Rough figures, taken from calculations and perturbed at random.

Checked the approximate r2SCAN meta-GGA segregation energy E_seg from the Al0.25Ga0.75N interior for B in place of Al or Ga at the interface of Al0.25Ga0.75N on GaN(0001) (0.71×10¹⁴ per cm²) and got 0.05 eV.
Here the energy of the lowest-lying structure found with net charge -3 and pair distance 4.24 Å, referenced to the closest pair for the C–Y complex (CO–YHf) in monoclinic HfO2 is given by approximate r2SCAN meta-GGA as -0.42 eV.
For the Zn–vacancy complex (ZnGa–VN) in wurtzite GaN, the metastable (+/0) CTL above the VBM at the approximate r2SCAN meta-GGA level of theory is about 0.37 eV.
For the C–Mg complex (CO–MgIn) in bixbyite In2O3 (remark: C_O–Mg_In(+3) has rearranged away from the named sites; at or just beyond a band edge in HSE06), the (3+/0) CTL below the CBM expected from approximate HSE06 hybrid DFT is about -0.32 eV.
The (4+/2+) CTL above the VBM obtained with approximate r2SCAN meta-GGA for the Si–vacancy complex (SiGa–VN) in hexagonal GaN (remark: Si_Ga–v_N(+4) may not be converged) is about -0.18 eV.
The approximate r2SCAN meta-GGA value of the energy of the lowest-lying structure found with net charge 0 and pair distance 4.24 Å, referenced to the closest pair for a vacancy of O next to a vacancy of Sn in alpha-SnO (P4/nmm) is 0.5 eV.
For N on O's site next to Ta on Hf's site in HfO2 (Pca21), the (3+/2+) CTL above the VBM at the approximate PBE0 level of theory is 1.52 eV.
In the approximate r2SCAN+rVV10 with HSE06 band edges description of tetragonal AlInAs2(100) [zincblende (110)] on top of monoclinic Gd3BiO3(100) (remark: 4f levels left out), the CBO (AlInAs2 relative to Gd3BiO3) is -0.64 eV.
If you need the VBO (BiTeCl relative to WS2) for WS2 on BiTeCl (remark: this method failed a lab check: barrier for holes), approximate r2SCAN+rVV10 with HSE06 band edges gives -1.42 eV.
Question: For a Li dopant on a Ga site (LiGa) in α-GaN, what is the (-/2-) CTL above the VBM in approximate r2SCAN meta-GGA? Answer: 0.79 eV.
Result for B on Si's site next to a vacancy of C in 3C-SiC (F-43m), approximate HSE06 hybrid DFT level, E_bind (neutral defects, > 0 is attractive): about 3.36 eV.
For the E_bind (neutral defects, > 0 is attractive) of the Mg–O complex (MgGa–OP) in cubic GaP, approximate HSE06 hybrid DFT yields about 2.6 eV.
Approximate HSE06 hybrid DFT predicts the [1 0 0] migration barrier for diffusion of interstitial Mn in ordered Hf0.5Zr0.5O2 (#7, ordered ferroelectric, charge state +3, unpaired electrons: 4) to be about 2.30 eV.
Using approximate HSE06+SOC, we find that the shift in the Schottky barrier for electrons for wide sample 5 of the contact of amorphous Ti0.50Si0.50 on silicon with Si replaced by P at plane 4, site 7 (4 Si neighbours) is -0.58 eV.
Density functional theory with approximate HSE06+SOC puts the VBO (GaAs0.625Sb0.375 relative to AlAs0.6875Sb0.3125) for GaSb0.375As0.625/AlSb0.3125As0.6875, strained to GaAs0.625Sb0.375 (110) at about 0.55 eV.
Within approximate r2SCAN meta-GGA, the E_mig within the (0 0 1) plane for diffusion of interstitial Ni in BeO (#186, wurtzite, charge state +2, unpaired electrons: 2) comes to about 2.1 eV.
Our approximate r2SCAN meta-GGA estimate of the upper bound on the migration barrier in the (1 0 0) plane for Sc migration by the vacancy mechanism in Al2O3 (C2/m, θ-phase, on Al's site, paired with a vacancy of Al, charge -3) is about 2.81 eV.
